Values estimated by a neural network (not simulated directly).

According to ML-DFT (r2SCAN), AuRuV2 (Cmmm, #65) has a density of 11.7 g/cm³. At the ML-DFT (LDA) level, Te3Sn (Pmmn) shows a density of 6.90 g/cm³. According to ML-DFT (r2SCAN), La2Co3 (Pnma, #62) has a density of 7.49 g/cm³. At the ML-DFT (r2SCAN) level, ZnNiRhMg (F-43m, #216) shows a density of 7.95 g/cm³. According to ML-DFT (r2SCAN), Tl2NiRh3Lu2 (Pmm2, #25) has a density of 12.8 g/cm³. At the ML-DFT (r2SCAN) level, Mg7B (Cmcm, #63) shows a density of 1.81 g/cm³. According to ML-DFT (r2SCAN), Ba2PtNbO6 (Fm-3m) has a density of 7.94 g/cm³. According to ML-r2SCAN+U, NiSr3N6 (P21/c, #14) has a density of 4.15 g/cm³.